Surrogate-model predictions

| Crystal | Method | Remark | Interfacial work of separation [J/m2] |
|---|---|---|---|
| Ru(0001) on MgSiN2(100) (β-NaFeO2 structure) | ML-predicted r2SCAN+rVV10 | this method failed its lab check | 2.58 |